Estimates for ideal, clean interfaces

Compound; Method; Remark; Work of separation [J m⁻²]
P42/mnm RuO2(100) on Pm-3m RuAl(100); estimated r2SCAN+rVV10; -; 3.73
cubic ErMg(111)/cubic RbCl(110) stack; estimated r2SCAN+rVV10; this method failed a lab check: work of separation; 0.51
hexagonal Hf(0001)/rhombohedral SrCN2(01-12) stack; estimated r2SCAN+rVV10; this method failed a lab check: work of separation; 1.33
tetragonal NbIr(110)/cubic Pt(111) stack; estimated r2SCAN+rVV10; -; 5.36
orthorhombic Ir3Si4(100)/cubic BaNbO3(100) stack; estimated r2SCAN+rVV10; -; 2.02
rhombohedral Ni3C(01-12)/tetragonal TiGa3(101) stack; estimated r2SCAN+rVV10; -; 4.11
Zr(0001)/ScB2(10−11); estimated r2SCAN+rVV10; this method has passed no lab check, and failed one on pairs that react; 3.6
orthorhombic Ni2Ge(100)/cubic Pb(100) stack; estimated r2SCAN+rVV10; -; 1.69
cubic CoSi(111)/rhombohedral NiCl2(0001) stack; estimated r2SCAN+rVV10; this method failed a lab check: work of separation; 0.72
CoAl(110)/Pd-terminated PdCoO2(0001); estimated r2SCAN+rVV10; this method has passed no lab check, and failed one on pairs that react; 5.02
tetragonal Mo3B2(201)/orthorhombic Ba3P4(100) stack; estimated r2SCAN+rVV10; this method failed a lab check: work of separation; 2.51
hexagonal ScB2(10-11)/orthorhombic IrSi(101) stack; estimated r2SCAN+rVV10; -; 3.23
orthorhombic Sr3As4(010)/hexagonal InN(11-20) stack; estimated r2SCAN+rVV10; -; 0.95
I41md NbP(101) on Cmcm BaPd(010); estimated r2SCAN+rVV10; -; 2
orthorhombic ScSi(010)/cubic VIr3(100) stack; estimated r2SCAN+rVV10; -; 4.78
CuZn(110)/Ta2C(01−12); estimated r2SCAN+rVV10; this method has passed no lab check, and failed one on pairs that react; 3.43
P6/mmm LaCu2(0001) on R32 Ni3Se2(01-12); estimated r2SCAN+rVV10; -; 2.17
monoclinic TaS3(10-1)/monoclinic NbTe2(20-1) stack; estimated r2SCAN+rVV10; -; 0.28
TiAl(101) on WO3(−101) (monoclinic tungsten trioxide structure); estimated r2SCAN+rVV10; this method failed a lab check: a work of adhesion's change between two substrates; 1.81
TiO2(100) (P42/mnm)/tetragonal LaSF(001) stack; estimated r2SCAN+rVV10; -; 0.38
Pm-3m YZn(100) on Cmcm BaPd(010); estimated r2SCAN+rVV10; -; 1.35
orthorhombic NbB(010)/tetragonal YPO4(110) stack; estimated r2SCAN+rVV10; this method failed a lab check: work of separation; 1.59
tetragonal Sr2Nb5O9(001)/cubic TaN(100) stack; estimated r2SCAN+rVV10; -; 1.33
tetragonal Co2B(211)/tetragonal RbAlF4(001) stack; estimated r2SCAN+rVV10; this method failed a lab check: work of separation; 0.22